Surrogate-model predictions for real and hypothetical materials (not simulated directly)

At the ML-r2SCAN meta-GGA level, Zr₂Ga on a Si(111) substrate, with interfacial Pt shows an interfacial energy σ of -0.63 J/m2.
At the ML-r²SCAN+rVV10 level, amorphous Ge46Al21Li21Ni12 oxide (remark: a learned potential made the glass) shows a material density of 3.88 g/cc.
According to ML-r²SCAN+rVV10, non-crystalline (Nb₂O₅)₀.₄₂₉(TiO₂)₀.₄₅₇(GeO₂)₀.₁₁₄ (remark: a learned potential made the glass) has a material density of 4.20 g/cc.
At the ML-HSE06 with spin–orbit coupling level, CdS0.125Te0.875/CdSe on CdTe(001) (remark: this method failed a lab check) shows a hole barrier from the first layer into the second layer of 0.38 eV.
At the ML-r²SCAN+rVV10 with HSE06 band edges level, P3̄m1 CaMg₂Bi₂(0001) on top of Fd3̄m C(111) shows a hole barrier from the film into the substrate of 1.30 eV.
According to ML-r²SCAN+U+rVV10, Ba₂CoO₃Br (space group No. 129) has an electron band mass of 12.5 m₀.
According to ML-r2SCAN meta-GGA, RhPtCuAl (space group Pmmm) has a bulk elastic modulus of 212 GPa.
At the ML-G0W0 with spin-orbit coupling level, AlZn₂GaTe₅ (space group No. 11) shows an estimated band gap of 1.73 eV.
At the ML-r²SCAN+rVV10 with HSE06 band edges level, Pnma TiSi(001)/F4̄3m LiZnP(110) (remark: this method failed a lab check) shows a Schottky barrier height for electrons of 0.91 eV.
At the ML-r2SCAN meta-GGA level, Ba₂SrNbO₆ (space group No. 12) shows a bulk elastic modulus of 100 GPa.
At the ML-r2SCAN meta-GGA level, BaMgH₄ (space group No. 36) shows an estimated band gap of 3.20 eV.
At the ML-r2SCAN meta-GGA level, YNiGe (space group Pnma) shows an estimated band gap of 0.00 eV.
According to ML-r²SCAN+U, Sr₂CoSi₂O₇ (space group No. 113) (remark: without LO-TO splitting) has a highest optical phonon frequency at Γ of 1019 cm⁻¹.
At the ML-HSE06 hybrid DFT level, K₂AlHF₄ (space group No. 123) shows an estimated band gap of 7.05 eV.
At the ML-r2SCAN meta-GGA level, Sr₄OF₆ (space group No. 137) shows a static εr of 6.8.
According to ML-r2SCAN meta-GGA, non-crystalline Sr₀.₄₁Si₀.₃₁Al₀.₂₈O₀.₈₀₂N₀.₄₃₂ (remark: a learned potential made the glass) has a ΔEf of -2.44 eV/atom.